Output of a DFT surrogate for known or invented materials

Crystal, Space group, Case, Functional, Remark, Result
Cr2MoC, P63/mmc, "vacancy-mediated Mo self-diffusion, path: the easiest", ML-r2SCAN on a learned potential's paths, -, migration barrier 2.48 eV
(100) Sr2TaN3 surface, C2/c, from the bulk band edges, ML-HSE, -, VBM depth below vacuum 3.06 eV
MgBeTe2, I-42d, "Sn on Te's site, in the growth that favours it most", ML-r2SCAN+rVV10 with HSE06 band edges, further charges may be stable, ΔH_f (E_F = E_VBM + E_g/2) 2.40 eV
ScIrO3, R-3, Nd on the Sc site (NdSc), "an ML model of the study of a defect (r2SCAN, against HSE06's band edges, with one trapped carrier's self-interaction removed)", further charges may be stable, E_f(defect) at E_F = (E_V + E_C)/2 for the most favorable chemical potentials 0.99 eV
Li6Mn4Fe3O15, P4/mbm, -, ML-r2SCAN+U, -, high-frequency dielectric constant ε_∞ 5.59
PdCu3/diamond(110) interface, -, -, ML-r²SCAN, -, areal energy density of the interface 4.46 J m-2
Mo2N on ZnO(0001), -, -, ML-r²SCAN, -, areal energy density of the interface 0.21 J m-2
MgPt on amorphous SiO2, -, -, ML-r²SCAN, a learned potential made the glass, unrelaxed interfacial separation energy per unit area 1.25 J m-2